Machine-learning estimates, not calculations

crystal; functional; remark; result
cubic PrHg(100) grown on orthorhombic V2MoO8(010); estimated r2SCAN+rVV10; this method failed a lab check: work of separation; ideal work of separation (W_sep) 4.44 J m⁻²
cubic HoRh(100) grown on cubic lead sulfide (100); estimated r2SCAN+rVV10; this method failed a lab check: work of separation; ideal work of separation (W_sep) 2.33 J m⁻²
trigonal Ni2In3(01-11) grown on cubic niobium-tin(111); estimated r2SCAN+rVV10; -; ideal work of separation (W_sep) 2.85 J m⁻²
cubic sodium bromide (100) grown on cubic strontium selenide (100); estimated r2SCAN+rVV10; -; ideal work of separation (W_sep) 0.25 J m⁻²
In(101) on V2O5(001) (shcherbinaite structure); estimated r2SCAN+rVV10; this method failed a lab check: a work of adhesion's change between two substrates; separation work 0.85 J m⁻²
cubic strontium titanate (110) grown on tetragonal BaAu2O4(112); estimated r2SCAN+rVV10; -; ideal work of separation (W_sep) 1.68 J m⁻²
orthorhombic dicalcium germanide (011) grown on tetragonal copper aluminum ditelluride (110); estimated r2SCAN+rVV10; -; ideal work of separation (W_sep) 1.16 J m⁻²
tungsten(100) [Pm-3n] grown on orthorhombic scandium monosilicide (001); estimated r2SCAN+rVV10; -; ideal work of separation (W_sep) 4.01 J m⁻²